Surrogate-model predictions

Imma BaAg2(011) on I-42m Cu2ZnSiTe4(110) by ML-estimated r2SCAN+rVV10 (remark: this method failed a lab check: work of separation) -> work of separation per unit area 0.98 J/m²
Zn(0001)/MgGeO3(11-1) interface by ML-estimated r2SCAN+rVV10 (remark: this method failed a lab check: work of separation) -> work of separation per unit area 0.79 J/m²